Calculated results with some random noise added

Within approximate HSE06, yttrium on the hafnium site beside tantalum in place of one hafnium atom in HfZrO4 in Pc (an ordered alloy) (remark: some electrons of Ta_Hf–Y_Hf(-5) may be the host's own; Ta_Hf–Y_Hf(-5) may not be converged; some electrons of Ta_Hf(-4) may be the host's own) is found to have an energy released by the reaction Ta_Hf(-4) + Y_Hf(-1) → Ta_Hf–Y_Hf(-5) of -0.58 eV.